Estimates from a network trained on simulations for possibly hypothetical materials (not first-principles results)

Crystal & Space group & System & Theory & Remark & Result \\
\hline
MoRh3/AlGaSb2 (001) Schottky junction & - & - & ML-r2SCAN & - & interface energy per unit area 0.11 J/m^2 \\
(010) Mg2HgSe3 surface & Cmc2_1, No. 36 & - & ML-r2SCAN & - & surface energy per unit area 0.36 J/m^2 \\
ZrTe (11-20) (P-6m2)/KBr (100) (Fm-3m) Schottky contact & - & - & ML-r2SCAN+rVV10 with HSE06 band edges & this method failed a lab check & n-type Schottky barrier height 0.95 eV \\
interface of SrSnO3 with K0.5Ag0.5Ta0.25Nb0.75O3 grown on Sr0.5Pb0.5ZrO3(001) & - & - & an ML model of a dielectric-dependent hybrid + spin-orbit coupling & this method failed a lab check & valence band lineup (first layer measured from the second layer) -0.88 eV \\
P4132 Nb3Al2C(110) on Pnma LaLuO3(001) & - & - & ML-r2SCAN+rVV10 with HSE06 band edges & this method failed a lab check & n-type Schottky barrier height 2.60 eV \\
ScCd2Sb2Br3O16 & P21/c & - & ML-r2SCAN & - & effective mass of electrons 0.85 mₑ \\
non-crystalline Al0.49Mg0.33Si0.18Ox & - & - & ML-r2SCAN & a learned potential made the glass & ΔEf -3.01 eV atom⁻¹ \\
La3SnSi & I4/mcm, No. 140 & - & ML-r2SCAN+rVV10, quasi-harmonic to first order & - & αV/3 at room temperature (r2SCAN) 10.3 ppm/°C \\
SrNF & C2/m, No. 12 & point defect Vac_{N}, in the growth regime where the defect forms most readily & ML-r2SCAN+rVV10 with HSE06 band edges & further charges may be stable & midgap formation energy 0.82 eV \\
Hf2(CN2)N2 & Aea2, No. 41 & point defect Si_{Hf} & ML-r2SCAN with HSE06 band edges & further charges may be stable & (0/-) acceptor level above the valence band 3.16 eV \\
Y2MgGeO6 & P2_1/c, No. 14 & 300 K & ML-r2SCAN & - & monoisotopic lattice thermal conductivity 7.2 W/(m·K) \\
MoSi2 & P6222 & interstitial H, in the growth that favours it most & ML-r2SCAN with HSE06 band edges & further charges may be stable & midgap formation energy 2.59 eV \\
Hf6ZnGa2 & P-62m, No. 189 & point defect Vac_{Zn}[0], Zn-rich chemical potentials & ML-r2SCAN & - & formation energy 2.35 eV \\
ReSi/InAlP2 (001) Schottky junction & - & - & ML-r2SCAN & - & interface energy per unit area 1.45 J/m^2 \\
amorphous Ta37Te63 & - & - & ML-r2SCAN+rVV10 & a learned potential made the glass & elastic modulus 38.1 GPa \\
amorphous aluminum-platinum (75 at.% Al and 25 at.% Pt, density 2.199 g/cm³) & - & - & ML-r2SCAN+rVV10 & a learned potential made the glass & elastic modulus 118 GPa \\
Rb2CdGeCl6 & Fm-3m & - & ML-r2SCAN+rVV10 & - & hole mass 0.58 mₑ \\
Ge0.9375Sn0.0625/Al0.125Ga0.875As0.8125Sb0.1875 on GaAs(001) & - & - & ML-HSE06 + spin-orbit coupling & this method failed a lab check & valence band lineup (first layer measured from the second layer) 0.50 eV \\
non-crystalline Hf0.57Al0.23Mg0.13Si0.07Ox & - & - & ML-r2SCAN & a learned potential made the glass & static relative permittivity εr 14.7 \\
a-Mo0.62Ti0.3B0.08 & - & - & ML-r2SCAN & a learned potential made the glass & volumetric mass density 8.01 g/cm3 \\
InSe (0001) (R3m)/MgH2 (101) (P4_2/mnm) interface & - & - & ML-r2SCAN+rVV10 with HSE06 band edges & - & valence band lineup (film measured from the substrate) 0.90 eV \\
(001) Ba2PtScO3 surface & P4/nmm, No. 129 & - & ML-r2SCAN & - & work function φ 1.44 eV \\
MgCd3InSe5 & P1 & - & ML-HSE06 & - & estimated E_gap 0.68 eV \\
NaTaO3 (010)–CuAu (101) interface & - & - & ML-r2SCAN+rVV10 with HSE06 band edges & - & n-type Schottky barrier height 0.88 eV \\
ordered Zr0.25Hf0.75 & Fm-3m, No. 225 & - & ML-r2SCAN & - & incompressibility 102 GPa \\
non-crystalline B0.56Si0.38Al0.06Ox & - & - & ML-r2SCAN with HSE06's shift & a learned potential made the glass; this method failed a lab check & estimated Tauc gap energy ET 7.97 eV \\
amorphous SiO2/HfO2 with an oxide layer of 75% Yb and 25% Mo & - & - & ML-r2SCAN & a learned potential made the glass; this method failed a lab check; the HfO2 is largely crystalline & Vt shift -0.145 V \\
ZnAl2GeAs4 & I-4, No. 82 & - & ML-r2SCAN+rVV10 & - & incompressibility 75 GPa \\
a-Ni0.5Fe0.25B0.21Nb0.04 & - & - & ML-r2SCAN & a learned potential made the glass & energy of formation -0.06 eV atom⁻¹ \\
interface of β-Ga0.75Al1.25O3 with β-Ga2O3 grown on β-Al0.25Ga1.75O3(010) & - & - & an ML model of a dielectric-dependent hybrid + spin-orbit coupling & this method failed a lab check & conduction band lineup (second layer measured from the first layer) -1.31 eV \\
SrZrN2 & R-3m, No. 166 & point defect Sr_{i} & ML-r2SCAN with HSE06 band edges & further charges may be stable & (+/0) donor level above the valence band 1.18 eV \\
P-31m Ta2N(10-10) on Cc Cu2GeSe3(010) & - & - & ML-r2SCAN+rVV10 with HSE06 band edges & this method failed a lab check & n-type Schottky barrier height -0.03 eV \\